## monolayer SnSe on Au(100)
ML-r²SCAN+rVV10 results
unrelaxed W_sep: 1.02 J/m^2